# Machine-learning estimates for real and hypothetical materials

ML-r²SCAN+rVV10 predicts that triclinic PbMo2O5(CrO3)2 (P-1, #2) has a C33 of 65 GPa. ML-r²SCAN+rVV10 gives monoclinic C7H7CuBrO6 (C2/c, #15) a C33 of 38 GPa. ML-r2SCAN gives tetragonal Mg16ScFe7Ru8 (P4/mmm, #123) a C33 of 129 GPa. ML-r2SCAN gives rhombohedral LaMgCo6Ge5 (R3m, #160) a C33 of 230 GPa. ML-r²SCAN+rVV10 predicts that hexagonal La3B2 (P-6m2, #187) has a C33 of 54 GPa. ML-r2SCAN predicts that orthorhombic YPtGa2Ag (Imm2, #44) has a C33 of 150 GPa. ML-r²SCAN+rVV10 predicts that orthorhombic TiO(IO3)2 (Cmc2_1, #36) has a C33 of 120 GPa. ML-r²SCAN+U predicts that orthorhombic Ca24FeCo7S4O28 (Pmn2_1, #31) has a C33 of 172 GPa. ML-r2SCAN predicts that Re3As4 (C2/m) has a C33 of 337 GPa. ML-r2SCAN predicts that orthorhombic Mg2IrAu (Ibam, #72) has a C33 of 180 GPa. ML-r2SCAN predicts that tetragonal Na2YAcF8 (I-4m2, #119) has a C33 of 121 GPa. ML-r²SCAN+rVV10 and r²SCAN gives monoclinic Hf2ZrSn3Se12 (C2, #5) a C33 of 44 GPa.